Learned estimates of DFT results:

Crystal & Functional & Remark & E$_c$ − E$_F$ at the interface [eV] \\
\hline
monolayer TiS3 on Cu(111) & ML-r2SCAN+rVV10 with HSE06 band edges & this method failed a lab check & 0.19 \\